Surrogate-model predictions

Within ML-HSE06, a complex of the Na_i defect and the Sn-on-In substitution at nearest-neighbour separation in bixbyite In2O3 is found to have a binding energy (positive if they attract) (between neutral defects) of -0.34 eV. An interstitial Li atom paired with one P atom in place of a host Si atom at nearest-neighbour distance in beta-Si3N4 (P63/m) was studied in surrogate HSE06, where its pair binding energy at total charge +2 equals -0.66 eV. Within ML-estimated HSE06, a nearest-neighbor pair of Zn on the Mg site and C in place of one O atom in rock-salt MgO is found to have a binding energy (positive if they attract) (C_O(+2) + Zn_Mg(0) → C_O–Zn_Mg(+2)) of 1.16 eV. Within estimated HSE06, the 1NN complex of Ge occupying one Ga site with one Ge atom in place of a host Ga atom in zinc-blende GaAs is found to have a binding energy associated with Ge_Ga(+1) + Ge_Ga(+1) → Ge_Ga–Ge_Ga(+2) of -0.29 eV. Within ML-estimated HSE06, Be substituting for Si beside Be at a Si site in α-quartz SiO2 is found to have an association energy for Be_Si(-2) + Be_Si(-1) → Be_Si–Be_Si(-3) of -0.93 eV. As on the Al site paired with a Be_Al substitution in wurtzite AlN (P63mc) was studied in estimated HSE06, where its binding energy (positive if they attract) (between neutral defects) equals 2.82 eV. The Fe_In-Hf_Ga complex in InGaZnO4 (P2/m) (an ordered alloy) was studied in ML-HSE06, where its Fermi-level-dependent binding energy at the conduction band's bottom equals 0.52 eV. Within ML-HSE06, a nearest-neighbor pair of Ni replacing a Hf atom and a Lu atom occupying a Hf site in monoclinic HfO2 is found to have a binding energy (positive if they attract) (Lu_Hf(-1) + Ni_Hf(-1) → Lu_Hf–Ni_Hf(-2)) of -0.02 eV. I occupying one O site paired with Be at a site normally held by Zr at nearest-neighbour distance in monoclinic ZrO2 (P21/c) was studied in ML-estimated HSE06, where its binding energy of the pair in charge state +1 equals 2.88 eV. Within ML-HSE06, a complex of a Sn_Ga substitution and Y replacing an In atom in CuAu-I ordered InGaAs2 (P-4m2) (an ordered alloy) is found to have a charge-neutral pair binding energy of -0.03 eV. Within ML-estimated HSE06, Y on In's site next to interstitial H in zinc-blende InP is found to have an energy gain upon Y_In(0) + H_i(-1) → Y_In–H_i(-1) of 0.26 eV. Within ML-HSE06, a Te_O substitution beside fluorine at an oxygen site in sinoite (Si2N2O) is found to have a stabilization energy of the pair in F_O(-1) + Te_O(0) → F_O–Te_O(-1) of 0.71 eV. Within ML-predicted HSE06, a single Ta atom replacing Ga and W at a site normally held by Ga on neighbouring sites in wurtzite GaN is found to have a binding energy (positive if they attract) (Ta_Ga(+2) + W_Ga(+1) → Ta_Ga–W_Ga(+3)) of -0.64 eV. Substitutional iron on the molybdenum sublattice next to gallium in place of one molybdenum atom in molybdenite (MoS2) (P63/mmc) was studied in ML-predicted HSE06, where its binding energy (attraction positive) for Fe_Mo(0) + Ga_Mo(-1) → Fe_Mo–Ga_Mo(-1) equals -0.05 eV. Within ML-predicted HSE06, the Ga_Ti-Cl_i pair in rutile TiO2 is found to have a reaction energy gain for Ga_Ti(-1) + Cl_i(0) → Ga_Ti–Cl_i(-1) of 0.27 eV. The F_i-H_i complex in h-BN (P63/mmc) was studied in surrogate HSE06, where its neutral binding energy equals 5.17 eV. A complex of Be replacing an Al atom and Ca replacing an Al atom in alpha-Al2O3 was studied in ML-predicted HSE06, where its binding energy of the pair in charge state -2 equals -0.29 eV. A Cl atom occupying a C site paired with substitutional Sr on the Si sublattice in 4H-SiC (P63mc) was studied in ML-HSE06, where its binding energy in the neutral charge state equals 4.99 eV. Within ML-predicted HSE06, Zn substituting for Hf and Ag substituting for Hf side by side in HfZrO4 (Pc) (an ordered alloy) is found to have a binding energy (positive if they attract) (between neutral defects) of 0.99 eV. Within ML-HSE06, the Cr_i-H_i complex in β-Ga2O3 is found to have a binding energy (positive if they attract) (Cr_i(+3) + H_i(+1) → Cr_i–H_i(+4)) of -0.9 eV. Within estimated HSE06, Al on W's site next to Ta on W's site in 2H-WSe2 (P63/mmc) is found to have an energy lowering upon pairing, Al_W(-1) + Ta_W(-1) → Al_W–Ta_W(-2) of -0.46 eV. The 1NN complex of interstitial Co with substitutional As on the Si site in silicon was studied in ML-estimated HSE06, where its binding energy (positive if they attract) (between neutral defects) equals 0.22 eV. Within estimated HSE06, a nearest-neighbor pair of antimony in place of one germanium atom and nickel substituting for germanium in α-Ge is found to have a binding energy (attraction positive) for Ni_Ge(0) + Sb_Ge(+1) → Ni_Ge–Sb_Ge(+1) of 0.31 eV. A nearest-neighbor pair of an extra, interstitial fluorine atom and a molybdenum atom occupying a tungsten site in 2H-WS2 (P63/mmc) was studied in surrogate HSE06, where its fixed-charge binding energy (q = -1) equals -0.07 eV.